Estimates, from a fitted model

# ML-estimated Debye temperature [K]; ML-estimated melting point [K]; ML-estimated heat of formation [eV per atom]; ML-estimated compression modulus [GPa]
KCoBi is 150 930 -0.13 22
RbNd2NbO6 is 357 2132 -3.25 100
Bi1.62Sm0.38Se3 is 180 1150 -0.63 47
P4/nmm PrBiTe is 195 1616 -1.26 60
HoRe2SiO is 307 2368 -1.24 200
Sm3Sc5O12 is 549 2396 -3.91 170
Sc14Ge4P7 is 431 2050 -1.31 100
SrCo2N2 is 360 1512 -0.47 90